According to ML-RPBE, a (203)-oriented surface of TiPd8Sn2 intermetallic (C2/m) has an E_ads(Cl) from RPBE of -1.3 eV.